These calculated values have been blurred a little, so none is exact

{"compound": "β-Si3N4", "space_group": "P63/m", "system": "complex of an interstitial H atom and H at an interstitial site at nearest-neighbour separation", "method": "approximate HSE06", "E(+2/0) − E_VBM [eV]": 1.62}
{"compound": "monoclinic HfO2", "system": "nearest-neighbour pair of the Si-on-Hf substitution and W at a site normally held by Hf", "method": "approximate HSE06", "thermodynamic +1/0 level above the valence band [eV]": 3.9}
{"compound": "wurtzite AlN", "space_group": "P63mc", "system": "complex of Y substituting for Al and the N vacancy", "method": "approximate HSE06", "remark": "at or just beyond a band edge in HSE06", "-2/-3 level relative to the VBM [eV]": 6.35}
{"compound": "hafnon, HfSiO4", "system": "nearest-neighbour pair of the B-on-Si substitution and the F-on-O substitution", "method": "approximate HSE06", "transition level above valence band (+1/0) [eV]": 0.21}
{"compound": "α-quartz SiO2", "system": "Sn on the Si sublattice next to an extra Cu atom between lattice sites", "method": "approximate HSE06", "remark": "the host may rearrange around Sn_Si–Cu_i(-1)", "+1/-1 ionization level above the VBM [eV]": 5.08}
{"compound": "4H-SiC", "system": "nearest-neighbor pair of a C interstitial and Mg substituting for Si", "method": "approximate HSE06", "remark": "Mg_Si–C_i(+2) can rearrange into a lower defect; Mg_Si–C_i can rearrange into a lower defect", "+2/+1 ionization level above the VBM [eV]": 0.75}
{"compound": "HfZrO4", "space_group": "Pc", "system": "Zr vacancy beside a F_O substitution, an ordered alloy", "method": "approximate HSE06", "remark": "F_O–v_Zr(+1) can rearrange into a lower defect; the host may rearrange around F_O–v_Zr(+1); the host may rearrange around F_O–v_Zr(0); F_O–v_Zr can rearrange into a lower defect", "position of the +1/0 level above the VBM [eV]": 1.03}
{"compound": "hexagonal GaN", "system": "V_Ga vacancy", "method": "approximate HSE06", "-1/-2 level relative to the VBM [eV]": 1.8}
{"compound": "zinc-blende GaAs", "space_group": "F-43m", "system": "complex of the As-on-Ga substitution and As occupying one Ga site at nearest-neighbour separation", "method": "approximate HSE06", "remark": "the host may rearrange around As_Ga–As_Ga(0); at or just beyond a band edge in HSE06", "transition level for 0/-2 relative to the VBM [eV]": 1.32}
{"compound": "sapphire (Al2O3)", "system": "1NN complex of C on the O sublattice with the Ca-on-Al substitution", "method": "approximate HSE06", "remark": "C_O–Ca_Al(-3) has rearranged away from the named sites", "location of ε(-2/-3) above the valence band edge [eV]": 4.86}
{"compound": "monoclinic ZrO2", "system": "first-neighbour pair formed by the Ti_Zr substitutional defect and the N-on-O substitution", "method": "approximate HSE06", "thermodynamic -1/-2 level above the valence band [eV]": 3.79}
{"compound": "β-Ga2O3", "system": "nearest-neighbour configuration of one Zn atom in place of a host Ga atom and one In atom in place of a host Ga atom", "method": "approximate HSE06", "0/-1 level relative to the VBM [eV]": 0.75}